Surrogate-model predictions (not simulated directly):

When the (100) surface of Hf2Co14Cu2Ag32Sn (P21) is calculated with ML-r²SCAN, the surface energy is 1.04 J/m2.

We ran ML-HSE06 on Al₂O₃–SiO₂–Y₂O₃–MgO glass (25.9 mol% Al₂O₃, 50.3 mol% SiO₂, 14 mol% Y₂O₃, 9.8 mol% MgO) (remark: a learned potential made the glass) and found that its predicted gap with tail states is 5.58 eV.

When Sb₁₉Te₅₈Se₂₃ glass (at.%) is calculated with ML-r2SCAN+rVV10 (remark: a learned potential made the glass), the Young's modulus is 19.8 GPa.

We ran ML-r2SCAN+rVV10 on Ge₂₈Si₇₂ glass (at.%) (remark: a learned potential made the glass) and found that its formation energy is 0.19 eV/atom.

When a TaPd₂ contact on InGaP₂ (001) is calculated with ML-r2SCAN with HSE06 band edges (remark: this method failed a lab check), the electron barrier is 0.82 eV.

We ran ML-r2SCAN+rVV10 with HSE06 band edges on P42/ncm AuI(001) on F-43m BP(111)B and found that its valence offset (film less substrate) is 0.25 eV.

When a single Ga ↔ Si site swap in Y₂Ru₄GaSi₃ (P-4m2, No. 115) (charge: 0) is calculated with ML-r²SCAN, the energy to exchange two nearby atoms is -0.07 eV.

We ran ML-r²SCAN on TaO(PO₄) (Cc, No. 9) and found that its formation energy is -2.79 eV/atom.

When Cd4(SO4)Te (P213) is calculated with ML-r²SCAN, the mean linear thermal expansion at 300 K is 10.0 ppm/K.

When Ca₂ScNb₂ZnPO₁₂ (P-1, No. 2) is calculated with ML-r²SCAN, the static dielectric constant is 18.4.

We ran ML-r2SCAN with HSE06 band edges on CoZn13 on ZnO(0001) (remark: this method failed a lab check) and found that its electron barrier is 0.03 eV.

We ran ML-r²SCAN on V3Pd on amorphous SiO2 (remark: a learned potential made the glass) and found that its unrelaxed work of separation is 1.28 J/m².

When Cu₄NpAs₄ (I-42m, No. 121) is calculated with ML-r²SCAN, the bulk modulus is 95 GPa.

When CaMnSe₂F₁₂ (P-1, No. 2) is calculated with ML-r²SCAN, the hole mass is 30.1 m_e.

When Ca₂AgGe₃ (Fddd, No. 70) is calculated with ML-r²SCAN, the shear modulus is 37.9 GPa.

When Th (110) [Fm-3m]/InP (110) [F-43m] is calculated with ML-r2SCAN+rVV10 with HSE06 band edges (remark: this method failed a lab check), the electron barrier is 0.37 eV.

When a ScGe contact on GaN (0001) is calculated with ML-r²SCAN, the interface energy is 0.08 J/m².

We ran ML-r²SCAN on LaAl6Cd6SbO19 (R-3) and found that its static dielectric constant is 16.8.

We ran ML-r²SCAN on SiO₂–Y₂O₃ glass (83.7 mol% SiO₂, 16.3 mol% Y₂O₃) (remark: a learned potential made the glass) and found that its predicted gap with tail states is 4.74 eV.

When a (110)-oriented Y₅MgPd₆ surface (Immm, No. 71) is calculated with ML-r²SCAN, the adsorption energy of H2O by r2SCAN is -0.89 eV.

When an IrSn₂ contact on diamond (001) is calculated with ML-r²SCAN, the interface energy is 4.53 J/m².

We ran an ML model of a learned potential on amorphous Ga13Si10S49Se28 and found that its density is 2.88 g/cm³.

When P4/mbm Mo3B2(201) on P42/mnm SiO2(110) is calculated with ML-r2SCAN+rVV10 with HSE06 band edges (remark: this method failed a lab check), the electron barrier is 3.07 eV.

When a (101)-oriented Sc₄TeSe₂S₂ surface (C2/m, No. 12) is calculated with ML-r²SCAN, the work function is 3.62 eV.